Machine-learning estimates for possibly hypothetical materials.

[ML-r²SCAN] orthorhombic GeGa (Cmcm, No. 63): formation energy = 0.10 eV atom⁻¹
[ML-r²SCAN] tetragonal SrBiAg2Ga (P4/mmm, No. 123): bulk modulus B = 53 GPa
[ML-r2SCAN+rVV10] triclinic C10H8Cl2Cu2S2 (P-1, No. 2): average electron effective mass = 4.0 mₑ
[ML-r2SCAN+rVV10 with HSE06 band edges] trigonal Mg3TeSe2 (P3m1, No. 156), V_Mg center (remark: further charges may be stable): acceptor level (0/-) above Ev = 0.80 eV
[ML-r2SCAN+rVV10 with HSE06 band edges] Os(0001)/1L-ZrSe2 junction (remark: this method failed a lab check): electron Schottky barrier = 0.39 eV
[ML-r2SCAN and r2SCAN+rVV10] cubic Cs3Sc2Bi3S3O8 (P213, No. 198): optical permittivity ε_opt = 4.38
[ML-r2SCAN+rVV10 with HSE06 band edges] monolayer GeS on ZrSiTe (remark: this method failed a lab check): electron Schottky barrier = 1.72 eV
[ML-r2SCAN+rVV10] Mn2Au(001) [I4/mmm]/CdF2(111) [Fm-3m] interface (remark: this method failed a lab check): work of separation per unit area = 1.25 J m-2
[ML-r2SCAN+rVV10] Ca8AsN4 (C2/m): plasma frequency ωp = 0.93 eV
[ML-r²SCAN] rhombohedral Zr2SiAl3 (R-3m, No. 166): modulus of rigidity = 98 GPa
[ML-r2SCAN+rVV10 with HSE06 band edges] TiO2(112) [I41/amd] covered by BiOCl(001) [P4/nmm]: valence band offset Ev(BiOCl) − Ev(TiO2) = 0.15 eV
[ML-r²SCAN] La2Co2GeC (P4mm): predicted energy gap = 0.00 eV
[ML-r2SCAN+rVV10 with HSE06 band edges] P6/mmm HfB2(0001) on R-3c TeO3(01-12) (remark: this method failed a lab check): electron Schottky barrier = -0.05 eV
[ML-r2SCAN+rVV10 with HSE06 band edges] LuS(100) [Fm-3m] contact to LiZnP(110) [F-43m] (remark: this method failed a lab check): electron Schottky barrier = 0.73 eV
[ML-r2SCAN+rVV10] glassy arsenic-antimony-tellurium (27 at.% As, 29 at.% Sb and 44 at.% Te) (remark: a learned potential made the glass): mass density (ρ) = 5.70 g/cc
[ML-HSEsol] Li4ScFe3O8 (Pmmn): optical permittivity ε_opt = 4.42